NiPO₃ in C2/m; ML-r2SCAN+rVV10; vibrational Helmholtz free energy at 600 K: -1 meV/atom
Co₂TeO₆ in P4₂/mnm; ML-r2SCAN+U; vibrational Helmholtz free energy at 600 K: 3 meV/atom
BaTiZnS₄ in P1̄; ML-r2SCAN+rVV10; vibrational Helmholtz free energy at 600 K: -147 meV/atom
Sr3SbN in P63/mmc; ML-r2SCAN+rVV10; vibrational Helmholtz free energy at 600 K: -182 meV/atom
Si(SeO₃)₂ in P3̄; ML-r2SCAN; vibrational Helmholtz free energy at 600 K: -14 meV/atom
MnSe₂O₅ in C2/c; ML-r2SCAN+rVV10; vibrational Helmholtz free energy at 600 K: -69 meV/atom
BiMoO4 in P21/c; ML-r2SCAN+U; vibrational Helmholtz free energy at 600 K: -74 meV/atom
Sb₉NbO₂₅ in I4̄; ML-r2SCAN; vibrational Helmholtz free energy at 600 K: -29 meV/atom
Al₄In₅Ga₆N₁₅ in Cmc2₁; ML-r2SCAN; vibrational Helmholtz free energy at 600 K: -23 meV/atom
Nb₃InCo₄Ag₃S₁₄ in Amm2; ML-r2SCAN; vibrational Helmholtz free energy at 600 K: -124 meV/atom
Li₄Ca₃Ge₂N₆ in C2/m; ML-r2SCAN; vibrational Helmholtz free energy at 600 K: -32 meV/atom
C₁₀F₈Cl₂MnN₂ in Pban; ML-r2SCAN+rVV10; vibrational Helmholtz free energy at 600 K: 3 meV/atom
AgBTeS in Cc; ML-r2SCAN+rVV10; vibrational Helmholtz free energy at 600 K: -133 meV/atom
Sc₄O₄Se₃ in Amm2; ML-r2SCAN+U; vibrational Helmholtz free energy at 600 K: -83 meV/atom
PrSiP3O11 in R-3c; ML-r2SCAN+U; vibrational Helmholtz free energy at 600 K: 12 meV/atom
MnGaVO₆ in P2₁/m; ML-r2SCAN+U; vibrational Helmholtz free energy at 600 K: -16 meV/atom